{"compound": "Na3Tl2InI6", "space_group": "No. 12", "method": "ML-r2SCAN+SOC", "CB spin-splitting coefficient α [eV Å]": 0.0000}
{"compound": "TePb8S4I6", "space_group": "No. 29", "method": "ML-r2SCAN+SOC", "CB spin-splitting coefficient α [eV Å]": 0.5665}
{"compound": "C4H4Br6O7", "space_group": "No. 2", "method": "ML-r2SCAN+SOC", "CB spin-splitting coefficient α [eV Å]": 0.0000}
{"compound": "Rb3Tl2InBr6", "space_group": "P21/c", "method": "ML-r2SCAN+SOC", "CB spin-splitting coefficient α [eV Å]": 0.0000}
{"compound": "C8H22In2F2Na2O8P2", "space_group": "P-1", "method": "ML-r2SCAN+SOC", "CB spin-splitting coefficient α [eV Å]": 0.0000}
{"compound": "LiTlCa2O4", "space_group": "No. 121", "method": "ML-r2SCAN+SOC", "CB spin-splitting coefficient α [eV Å]": 0.0698}
{"compound": "PbAuO2", "space_group": "No. 12", "method": "ML-r2SCAN+SOC", "CB spin-splitting coefficient α [eV Å]": 0.0000}
{"compound": "Ca4SnAs4", "space_group": "Cc", "method": "ML-r2SCAN+SOC", "CB spin-splitting coefficient α [eV Å]": 0.0891}
{"compound": "Na10Ca3Be2Ag10Cl30", "space_group": "No. 12", "method": "ML-r2SCAN+SOC", "CB spin-splitting coefficient α [eV Å]": 0.0000}
{"compound": "CdSb2F12", "space_group": "No. 2", "method": "ML-r2SCAN+SOC", "CB spin-splitting coefficient α [eV Å]": 0.0000}
{"compound": "SrSc2O4", "space_group": "No. 227", "method": "ML-r2SCAN+SOC", "CB spin-splitting coefficient α [eV Å]": 0.0000}
{"compound": "MgZnHfO4", "space_group": "No. 2", "method": "ML-r2SCAN+SOC", "CB spin-splitting coefficient α [eV Å]": 0.0000}
{"compound": "C12H21MnN2Ge", "space_group": "No. 2", "method": "ML-r2SCAN+SOC", "CB spin-splitting coefficient α [eV Å]": 0.0000}
{"compound": "Cs2GaInI4", "space_group": "P2/m", "method": "ML-r2SCAN+SOC", "CB spin-splitting coefficient α [eV Å]": 0.0000}
{"compound": "C2H8N2S2Zn2", "space_group": "Pbca", "method": "ML-r2SCAN+SOC", "CB spin-splitting coefficient α [eV Å]": 0.0000}
{"compound": "RaSrSe2", "space_group": "No. 166", "method": "ML-r2SCAN+SOC", "CB spin-splitting coefficient α [eV Å]": 0.0000}
{"compound": "SrYAgSe3", "space_group": "No. 62", "method": "ML-r2SCAN+SOC", "CB spin-splitting coefficient α [eV Å]": 0.0000}
{"compound": "Cs2AgTe2S", "space_group": "No. 1", "method": "ML-r2SCAN+SOC", "CB spin-splitting coefficient α [eV Å]": 0.2539}
{"compound": "LiPdTmO4", "space_group": "No. 74", "method": "ML-r2SCAN+SOC", "CB spin-splitting coefficient α [eV Å]": 0.0000}
{"compound": "Na3HfV2S6", "space_group": "No. 6", "method": "ML-r2SCAN+SOC", "CB spin-splitting coefficient α [eV Å]": 0.0863}
{"compound": "Pd3PuS8", "space_group": "No. 2", "method": "ML-r2SCAN+SOC", "CB spin-splitting coefficient α [eV Å]": 0.0000}
{"compound": "BaLaSbO5", "space_group": "No. 14", "method": "ML-r2SCAN+SOC", "CB spin-splitting coefficient α [eV Å]": 0.0000}
{"compound": "TlAuCu2Br4", "space_group": "No. 15", "method": "ML-r2SCAN+SOC", "CB spin-splitting coefficient α [eV Å]": 0.0000}
{"compound": "NaNbO3", "space_group": "No. 160", "method": "ML-r2SCAN+SOC", "CB spin-splitting coefficient α [eV Å]": 0.0969}
{"compound": "Fr3Ra2Ti3GeS11", "space_group": "No. 13", "method": "ML-r2SCAN+SOC", "CB spin-splitting coefficient α [eV Å]": 0.0000}
{"compound": "BiAlB2O6", "space_group": "No. 15", "method": "ML-r2SCAN+SOC", "CB spin-splitting coefficient α [eV Å]": 0.0000}
{"compound": "K6Na4AlIn8I21", "space_group": "No. 139", "method": "ML-r2SCAN+SOC", "CB spin-splitting coefficient α [eV Å]": 0.0000}
{"compound": "Ag2Be2SnS5", "space_group": "P2/m", "method": "ML-r2SCAN+SOC", "CB spin-splitting coefficient α [eV Å]": 0.0000}
{"compound": "CsAsP2S7", "space_group": "No. 5", "method": "ML-r2SCAN+SOC", "CB spin-splitting coefficient α [eV Å]": 0.1709}
{"compound": "SrCaGeS4", "space_group": "No. 11", "method": "ML-r2SCAN+SOC", "CB spin-splitting coefficient α [eV Å]": 0.0000}
{"compound": "KBa2IO6", "space_group": "No. 225", "method": "ML-r2SCAN+SOC", "CB spin-splitting coefficient α [eV Å]": 0.0000}
{"compound": "HgCdTe2", "space_group": "No. 62", "method": "ML-r2SCAN+SOC", "CB spin-splitting coefficient α [eV Å]": 0.0000}